According to ML-HSE06 + spin-orbit coupling, Al0.75Ga0.25As0.8125Sb0.1875/In0.0625Al0.625Ga0.3125As0.875Sb0.125, coherently strained to (001)-oriented InP (remark: this method failed a lab check) has a hole barrier from Al0.75Ga0.25As0.8125Sb0.1875 into In0.0625Al0.625Ga0.3125As0.875Sb0.125 of -0.01 eV. According to ML-HSE06, MnScSbO6 (Cc) has an electronic dielectric constant of 5.01. According to ML-r2SCAN, Lu5Si3 on Ge(110) has an interface energy of -0.24 J/m². According to ML-r2SCAN, Sc3RhAl3Ge2 (Immm) has a free-carrier plasma frequency of 2.74 eV. At the ML-r2SCAN level, the (01-12) surface of Fe2VC3 (P-3m1) shows an electron work function of 4.54 eV. At the ML-HSEsol level, HgAl2O4 (C2) shows an estimated electronic band gap of 3.41 eV. At the ML-r2SCAN+rVV10 level, Al4AsP3 (Amm2) shows a bulk modulus B of 88 GPa. At the ML-r2SCAN level, Hf3As (P42/n) shows a G-modulus of 71 GPa. According to ML-HSE06 + spin-orbit coupling, ZnTe0.5S0.5/Ga0.875Al0.125As, coherently strained to (001)-oriented GaAs (remark: this method failed a lab check) has an electron barrier from ZnS0.5Te0.5 into Al0.125Ga0.875As of -0.38 eV. According to ML-r2SCAN+rVV10, 58.3B2O3-33.3SiO2-8.3Na2O glass (mol%) (remark: a learned potential made the glass) has a ΔE_form of -2.62 eV/atom. At the ML-r2SCAN level, the Ca2RhSnSbO8(100) surface (C2) shows an ionization potential (IP) of 3.54 eV. At the ML-r2SCAN level, Ge2CaB2 (P4/mbm) shows a G-modulus of 74 GPa. According to ML-HSE06 + spin-orbit coupling, Ge/Al0.5625Ga0.4375P0.8125Sb0.1875 on GaAs(001) (remark: this method failed a lab check) has an electron barrier from Ge into Al0.5625Ga0.4375P0.8125Sb0.1875 of -0.08 eV. According to ML-r2SCAN with HSE06 band edges, a S antisite on the Zn site in ordered Mg0.125Zn0.875S (F-43m) (remark: further charges may be stable) has a (+/0) defect level above the top of the valence band of 0.74 eV. At the ML-r2SCAN level, Ba9FePd2Pt3 (C2/c) shows a G-modulus of 9.8 GPa. According to ML-HSE06, the O self-interstitial in Mn2SnO4 (Pbam) (remark: further charges may be stable) has a (+/0) defect level above the top of the valence band of 0.41 eV.